Y(0001) deposited on TiO2-terminated BaTiO3(001); ML-r²SCAN+rVV10 with HSE06 band edges; E_c − E_F at the interface -0.12 eV
Tl(0001) on BiOCl(001) (matlockite structure); ML-r²SCAN+rVV10 with HSE06 band edges; E_c − E_F at the interface -0.22 eV
V(110) deposited on KBr(110); ML-r²SCAN+rVV10 with HSE06 band edges; E_c − E_F at the interface 1.06 eV
Cu3Au(111) deposited on Y2SiO5(001); ML-r²SCAN+rVV10 with HSE06 band edges; E_c − E_F at the interface 3.54 eV
Pt(111) deposited on diamond-type C(001); ML-r²SCAN+rVV10 with HSE06 band edges; E_c − E_F at the interface 4.47 eV
Al(001) on SnO2-ended BaSnO3(001) (cubic perovskite structure); ML-r²SCAN+rVV10 with HSE06 band edges; E_c − E_F at the interface -0.59 eV
Tl(0001) on SrF2(110) (fluorite structure); ML-r²SCAN+rVV10 with HSE06 band edges; E_c − E_F at the interface 3.55 eV
Cu3Au(111) deposited on MgF2(110); ML-r²SCAN+rVV10 with HSE06 band edges; E_c − E_F at the interface 3.07 eV
W(110) deposited on CaCO3(10−14); ML-r²SCAN+rVV10 with HSE06 band edges; E_c − E_F at the interface 3.24 eV
Cu(001) on MoO3(100) (molybdite structure); ML-r²SCAN+rVV10 with HSE06 band edges; E_c − E_F at the interface 0.36 eV
Ta(110) on ZnF2(100) (rutile structure); ML-r²SCAN+rVV10 with HSE06 band edges; E_c − E_F at the interface 1.31 eV
Ir(001) deposited on TiO2-terminated SrTiO3(001); ML-r²SCAN+rVV10 with HSE06 band edges; E_c − E_F at the interface 0.69 eV
In(101) deposited on Li3PO4(110); ML-r²SCAN+rVV10 with HSE06 band edges; E_c − E_F at the interface 4.43 eV
Sn(100) deposited on NaTaO3(010); ML-r²SCAN+rVV10 with HSE06 band edges; E_c − E_F at the interface 0.43 eV
Rh(001) on ZnGa2O4(001) (spinel structure); ML-r²SCAN+rVV10 with HSE06 band edges; E_c − E_F at the interface 1.39 eV
CoAl(110) deposited on AlF3(10−10); ML-r²SCAN+rVV10 with HSE06 band edges; E_c − E_F at the interface 2.80 eV